ML-r2SCAN+rVV10 with HSE06 band edges predicts that the N_Te defect in tetragonal CdBeTe₂ (space group No. 115) (remark: further charges may be stable) has a (0/-) defect level above the top of the valence band of 0.06 eV. ML-r2SCAN+U gives MnTe6O13 (space group P-1) (at 300 K) an isotopically pure κph of 1.48 W/mK. ML-r2SCAN+rVV10 predicts that Sr(111) on La-ended La2SiO5(010) (X1 oxyorthosilicate structure) (remark: this method failed a lab check) has a W_sep of 0.89 J/m^2. ML-r2SCAN predicts that tetragonal Ni₂Pd₉Cu (space group No. 123) has a shear modulus of elasticity of 57 GPa. ML-HSE06 predicts that LaMn4InSn2S8 (space group I4/mmm) has a predicted band-gap energy of 0.66 eV. ML-r2SCAN with HSE06's shift predicts that amorphous TaAlON (23.3 at.% Ta, 13.7 at.% Al, 31.5 at.% O and 31.5 at.% N) (remark: a learned potential made the glass; this method failed a lab check) has a predicted Tauc optical gap of 3.35 eV. ML-r2SCAN predicts that orthorhombic Sc₃B₄ (space group No. 71) (remark: without LO-TO splitting) has a highest-frequency Γ mode without LO–TO splitting of 782 cm-1. ML-r2SCAN gives tetragonal Y₅As₄S (space group No. 87) a ħω_p of 3.54 eV. ML-r2SCAN gives monoclinic La₂Co₂Ge₂C(11-1) (space group No. 12) an E_surf of 1.25 J/m^2. ML-RPBE gives monoclinic La₆CoRh₂(011) (space group No. 14) a hydrogen adsorption energy calculated with the RPBE functional of -0.66 eV. ML-r2SCAN+rVV10 with HSE06 band edges predicts that Zn(0001) on YVO4(110) (zircon structure) has an electron barrier height of 0.31 eV. ML-r2SCAN+U and HSE06 gives rhombohedral Sr₃ZnCoO₆ (space group No. 167) a high-frequency dielectric constant ε∞ of 4.49. ML-DD-RSH-CAM predicts that the v_F defect in monoclinic SrZr₂F₁₀ (space group No. 15) (remark: further charges may be stable) has a (0/-) defect level above the top of the valence band of 9.34 eV. ML-r2SCAN+U gives triclinic Na₃V₄Hg₂P₃O₁₉ (space group No. 1) a shear modulus of elasticity of 31.3 GPa. ML-r2SCAN gives orthorhombic Mg₅CuAg₂ (space group No. 55) a ħω_p of 6.90 eV. ML-r2SCAN gives hexagonal BaSrReN₃(0001) (space group No. 194) (from the bulk band edges) an E_vac − E_VBM of 2.52 eV.